Formula & Method & Remark & Electron barrier [eV] \\
\hline
4H-SiC (0001̄) covered by NbCrN & ML-r²SCAN with HSE06 band edges & this method failed a lab check & 1.49 \\
InP (001) covered by VP & ML-r²SCAN with HSE06 band edges & this method failed a lab check & 0.41 \\
Si (111) covered by Zr₅Ge₃, with Te segregated at the interface & ML-r²SCAN with HSE06 band edges & this method failed a lab check & 0.31 \\
ReO3 on CdSe(0001) & ML-r²SCAN with HSE06 band edges & this method failed a lab check & 0.40 \\
In₂AsP (001) covered by VB₂ & ML-r²SCAN with HSE06 band edges & this method failed a lab check & -0.09 \\
AuGa on SiGe(110) & ML-r²SCAN with HSE06 band edges & this method failed a lab check & 0.87 \\
F-terminated diamond (111) covered by Nb₃Os & ML-r²SCAN with HSE06 band edges & this method failed a lab check & 0.63 \\
AlGaN₂ (101̄0) covered by LaNi₃ & ML-r²SCAN with HSE06 band edges & this method failed a lab check & 2.01 \\
AlGaN₂ (0001̄) covered by Cu & ML-r²SCAN with HSE06 band edges & this method failed a lab check & 2.81 \\
ErSi on H-terminated diamond(111) & ML-r²SCAN with HSE06 band edges & this method failed a lab check; 4f levels left out & 3.87 \\
Ga₂AsP (001) covered by YAg & ML-r²SCAN with HSE06 band edges & this method failed a lab check & 0.69 \\
N-terminated diamond (111) covered by Mo & ML-r²SCAN with HSE06 band edges & this method failed a lab check & 2.82 \\
ZnS (001) covered by Ta₂Ni & ML-r²SCAN with HSE06 band edges & this method failed a lab check & 1.20 \\
SiGe (001) covered by YTe & ML-r²SCAN with HSE06 band edges & this method failed a lab check & 0.54 \\
N-terminated diamond (111) covered by AuSb₂ & ML-r²SCAN with HSE06 band edges & this method failed a lab check & 0.70 \\
Si (001) covered by Mo₂N & ML-r²SCAN with HSE06 band edges & this method failed a lab check & 0.56 \\